Output of a DFT surrogate for possibly hypothetical materials (not first-principles results):

- monoclinic CdCu₂Se₃SiTe (space group Cm, No. 8), Mgᵢ defect, under the most favorable growth conditions for the defect: ML-r2SCAN with HSE06 band edges (remark: further charges may be stable) E_form (E_F at midgap) 2.7 eV
- triclinic As₂Ca₆InSb₃ (space group P1̄, No. 2), Asᵢ defect, under the most favorable growth conditions for the defect: ML-r2SCAN+rVV10 with HSE06 band edges (remark: further charges may be stable) E_form (E_F at midgap) 1.6 eV
- roterbärite (BiCuPdSe₃), Pb_Bi defect, under the most favorable growth conditions for the defect: ML-r2SCAN with HSE06 band edges (remark: further charges may be stable) E_form (E_F at midgap) 0.3 eV
- NaSbS2 (space group C2/c), interstitial H, in the growth that favours it most: ML-r2SCAN with HSE06 band edges (remark: further charges may be stable) E_form (E_F at midgap) 1.4 eV
- rhombohedral Dy₂Rb₃Te₆Y (space group R3̄m, No. 166), Dyᵢ defect, under the most favorable growth conditions for the defect: ML-r2SCAN+rVV10 with HSE06 band edges (remark: further charges may be stable) E_form (E_F at midgap) 1.5 eV
- hexagonal Ca₃SiO₅ (C3S) (space group P6₃mc, No. 186), Hᵢ defect: an ML model of the study of a defect (r2SCAN, against HSE06's band edges) (remark: further charges may be stable) defect formation energy at mid-gap under the most favorable growth conditions 0.8 eV
- Cs3BiO3 (space group I-43m), interstitial O, in the growth that favours it most: ML-r2SCAN with HSE06 band edges (remark: further charges may be stable) E_form (E_F at midgap) 0.8 eV
- La2O2(SO4) (space group I-42m), Cr on La's site, in the growth that favours it most: ML-r2SCAN with HSE06 band edges (remark: further charges may be stable) E_form (E_F at midgap) 2.1 eV
- monoclinic Cu₂Ga₂S₃Te (space group C2, No. 5), Mn_Cu defect, under the most favorable growth conditions for the defect: ML-r2SCAN with HSE06 band edges (remark: further charges may be stable) E_form (E_F at midgap) 0.3 eV
- aktashite (As₄Cu₆Hg₃S₁₂), Li_Hg defect, under the most favorable growth conditions for the defect: ML-r2SCAN with HSE06 band edges (remark: further charges may be stable) E_form (E_F at midgap) -0.3 eV
- monoclinic Ag₂S₃Te (space group Cc, No. 9), Clᵢ defect: an ML model of the study of a defect (r2SCAN, against HSE06's band edges) (remark: further charges may be stable) defect formation energy at mid-gap under the most favorable growth conditions 1.2 eV
- orthorhombic AsO₅Sb (space group P2₁2₁2₁, No. 19), N_O defect, under the most favorable growth conditions for the defect: ML-r2SCAN with HSE06 band edges (remark: further charges may be stable) E_form (E_F at midgap) 4.0 eV
- rhombohedral Co₂Ge₃S₃ (space group R3̄, No. 148), Cl_S defect, under the most favorable growth conditions for the defect: ML-r2SCAN with HSE06 band edges (remark: further charges may be stable) E_form (E_F at midgap) 1.4 eV
- Cs3BiO (space group P31), interstitial H: an ML model of the study of a defect (r2SCAN+rVV10, against HSE06's band edges) (remark: further charges may be stable) defect formation energy at mid-gap under the most favorable growth conditions 0.8 eV
- tetragonal CuGa₃P₂Se₂ (space group P4̄m2, No. 115), Se_P defect, under the most favorable growth conditions for the defect: ML-r2SCAN with HSE06 band edges (remark: further charges may be stable) E_form (E_F at midgap) 0.6 eV
- trigonal AlGeP (space group P3m1, No. 156), O_P defect, under the most favorable growth conditions for the defect: ML-r2SCAN with HSE06 band edges (remark: further charges may be stable) E_form (E_F at midgap) 2.5 eV
- tetragonal As₄CdSi₂Zn (space group I4̄, No. 82), In_Cd defect, under the most favorable growth conditions for the defect: ML-r2SCAN+rVV10 with HSE06 band edges (remark: further charges may be stable) E_form (E_F at midgap) 0.3 eV
- orthorhombic B₄BaSe₇ (space group Pmn2₁, No. 31), B_Se defect, under the most favorable growth conditions for the defect: ML-r2SCAN+rVV10 with HSE06 band edges (remark: further charges may be stable) E_form (E_F at midgap) 2.5 eV
- monoclinic SSe₂Zn₃ (space group Cc, No. 9), Br_Se defect, under the most favorable growth conditions for the defect: ML-r2SCAN with HSE06 band edges (remark: further charges may be stable) E_form (E_F at midgap) 0.2 eV
- orthorhombic CuNiSbSe₃ (space group P2₁2₁2₁, No. 19), Sbᵢ defect, under the most favorable growth conditions for the defect: ML-r2SCAN with HSE06 band edges (remark: further charges may be stable) E_form (E_F at midgap) 2.4 eV
- orthorhombic InVO₄ (indium orthovanadate) (space group Cmcm, No. 63), Mo_V defect, under the most favorable growth conditions for the defect: ML-r2SCAN with HSE06 band edges (remark: further charges may be stable) E_form (E_F at midgap) -0.6 eV
- tetragonal Ba₄In₂Se₅Te₂ (space group P4/mbm, No. 127), In-site vanadium: an ML model of the study of a defect (r2SCAN+rVV10, against HSE06's band edges, with one trapped carrier's self-interaction removed) (remark: further charges may be stable) defect formation energy at mid-gap under the most favorable growth conditions 0.7 eV
- orthorhombic NaSe₂Y (space group Pmmn, No. 59), V_Y defect, under the most favorable growth conditions for the defect: ML-r2SCAN with HSE06 band edges (remark: further charges may be stable) E_form (E_F at midgap) 1.6 eV
- tetragonal AgCuIn₂S₄ (space group I4̄, No. 82), Cr_Ag defect: an ML model of the study of a defect (r2SCAN+rVV10, against HSE06's band edges, with one trapped carrier's self-interaction removed) (remark: further charges may be stable) defect formation energy at mid-gap under the most favorable growth conditions 1.2 eV